Surrogate-model predictions

diamond-cubic Ge, Ga–Cu complex (Ga<sub>Ge</sub>–Cu<sub>i</sub>) by surrogate HSE -> E<sub>b</sub> (isolated defects minus complex) for (Ga<sub>Ge</sub>–Cu<sub>i</sub>)<sup>×</sup> from Ga<sub>Ge</sub>′ + Cu<sub>i</sub><sup>•</sup> 0.41 eV
HfSiO<sub>4</sub> [I4<sub>1</sub>/amd, no. 141], W–vacancy complex (WSi–VO) by surrogate HSE -> E<sub>b</sub> (isolated defects minus complex) for neutral defects 1.58 eV
c-Si, Au–Sn complex (AuSi–SnSi) by ML-estimated HSE (remark: shallow levels aren't counted) -> trap depth E<sub>c</sub> − E<sub>t</sub> (0/-1) 0.47 eV
monoclinic HfO<sub>2</sub> [P2<sub>1</sub>/c, no. 14], N–Cr complex (N<sub>O</sub>–Cr<sub>i</sub>) by ML-predicted HSE -> E<sub>b</sub> (isolated defects minus complex) for (N<sub>O</sub>–Cr<sub>i</sub>)′′ from N<sub>O</sub>′ + Cr<sub>i</sub>′ -0.06 eV
α-quartz SiO<sub>2</sub>, Zr–N complex (Zr<sub>Si</sub>–N<sub>i</sub>) by estimated HSE -> E<sub>b</sub> (isolated defects minus complex) for (Zr<sub>Si</sub>–N<sub>i</sub>)′ from Zr<sub>Si</sub><sup>×</sup> + N<sub>i</sub>′ 0.6 eV
4H-SiC, B–Ga complex (BSi–GaC) by ML-estimated HSE -> E<sub>b</sub> (isolated defects minus complex) for neutral defects 2.36 eV
β-Ga<sub>2</sub>O<sub>3</sub>, Sn–K complex (Sn<sub>Ga</sub>–K<sub>i</sub>) by ML-HSE -> E<sub>b</sub> (isolated defects minus complex) for neutral defects -0.38 eV
alpha-Al2O3 [R-3c], vacancy of Al next to interstitial Ni by surrogate HSE (remark: shallow levels aren't counted) -> trap level E<sub>t</sub> − E<sub>v</sub> (+3/+2) 0.03 eV
w-AlN, Mn–Fe complex (Mn<sub>Al</sub>–Fe<sub>i</sub>) by ML-predicted HSE -> E<sub>b</sub> (isolated defects minus complex) for (Mn<sub>Al</sub>–Fe<sub>i</sub>)<sup>•</sup> from Mn<sub>Al</sub><sup>×</sup> + Fe<sub>i</sub><sup>•</sup> 0.97 eV
diamond-cubic C [Fd-3m, no. 227], Zn diffusing interstitially, doubly positive by surrogate r²SCAN -> migration barrier 2.07 eV
wurtzite GaN [P63mc], O on N's site next to W on Ga's site by estimated HSE -> E<sub>b</sub> (isolated defects minus complex) for (O<sub>N</sub>–W<sub>Ga</sub>)<sup>•</sup> from O<sub>N</sub><sup>•</sup> + W<sub>Ga</sub><sup>×</sup> 0.37 eV
tetragonal TiSrO<sub>3</sub> [I4/mcm, no. 140], Sb–Ta complex (SbTi–TaTi) by surrogate HSE -> E<sub>b</sub> (isolated defects minus complex) for E<sub>F</sub> = E<sub>v</sub> + E<sub>g</sub>/2 -0.14 eV
zinc-blende SiGe [F-43m, no. 216], Be–Fe complex (Be<sub>Ge</sub>–Fe<sub>i</sub>), ordered alloy by surrogate HSE -> E<sub>b</sub> (isolated defects minus complex) for neutral defects 1.7 eV
monoclinic ZrO<sub>2</sub> [P2<sub>1</sub>/c, no. 14], Cl–Na complex (Cl<sub>O</sub>–Na<sub>i</sub>) by surrogate HSE -> E<sub>b</sub> (isolated defects minus complex) for neutral defects 0.55 eV
wurtzite ZnO [P6<sub>3</sub>mc, no. 186], Sn diffusing interstitially, net charge 0 by ML-estimated r²SCAN -> migration barrier 0.93 eV
zinc-blende GaAs [F-43m, no. 216], Se–W complex (SeAs–WGa) by estimated HSE (remark: shallow levels aren't counted) -> trap level E<sub>t</sub> − E<sub>v</sub> (+2/+1) 0.6 eV
ZrHfO<sub>4</sub> [Pc, no. 7], Ca–Sr complex (CaZr–SrHf), ordered alloy by surrogate HSE (remark: shallow levels aren't counted) -> trap level E<sub>t</sub> − E<sub>v</sub> (0/-2) 1.31 eV
2H-WSe<sub>2</sub>, Ge–Mg complex (GeW–MgW) by estimated HSE -> E<sub>b</sub> (isolated defects minus complex) for (Ge<sub>W</sub>–Mg<sub>W</sub>)′′ from Ge<sub>W</sub>′ + Mg<sub>W</sub>′ 0.23 eV
rhombohedral perovskite AlLaO<sub>3</sub>, P–N complex (P<sub>O</sub>–N<sub>i</sub>) by ML-estimated HSE (remark: shallow levels aren't counted) -> trap level E<sub>t</sub> − E<sub>v</sub> (+1/0) 2.64 eV
zinc-blende InP [F-43m], As on In's site next to B on In's site by estimated HSE (remark: shallow levels aren't counted) -> trap level E<sub>t</sub> − E<sub>v</sub> (+2/+1) 0.58 eV
MgO [Fm-3m], Li on Mg's site next to interstitial C by estimated HSE -> E<sub>b</sub> (isolated defects minus complex) for neutral defects 4.25 eV
anatase TiO<sub>2</sub> [I4<sub>1</sub>/amd, no. 141], Au diffusing interstitially, singly negative by ML-predicted HSE -> migration barrier 1 eV
β-Si3N4 [P63/m], C on N's site next to Ga on Si's site by surrogate HSE -> E<sub>b</sub> (isolated defects minus complex) for (C<sub>N</sub>–Ga<sub>Si</sub>)<sup>••</sup> from C<sub>N</sub><sup>•</sup> + Ga<sub>Si</sub><sup>×</sup> + h⁺ 0.69 eV
ZnGaInO<sub>4</sub> [P2/m, no. 10], Na–N complex (Na<sub>Ga</sub>–N<sub>i</sub>), ordered alloy by ML-HSE -> E<sub>b</sub> (isolated defects minus complex) for neutral defects 3.47 eV
cubic In<sub>2</sub>O<sub>3</sub>, C–Cu complex (CO–CuIn) by ML-estimated HSE (remark: shallow levels aren't counted) -> trap level E<sub>t</sub> − E<sub>v</sub> (+4/+2) 1.76 eV
zinc-blende AlAs, O–N complex (O<sub>As</sub>–N<sub>i</sub>) by estimated HSE -> E<sub>b</sub> (isolated defects minus complex) for E<sub>F</sub> = E<sub>v</sub> + E<sub>g</sub>/2 1.86 eV
zinc-blende BAs [F-43m, no. 216], Cu diffusing interstitially, singly negative by ML-r²SCAN -> migration barrier 1.17 eV
Si<sub>2</sub>N<sub>2</sub>O [Cmc2<sub>1</sub>, no. 36], C–H complex (C<sub>i</sub>–H<sub>i</sub>) by estimated HSE (remark: shallow levels aren't counted) -> trap depth E<sub>c</sub> − E<sub>t</sub> (+2/+1) 6.07 eV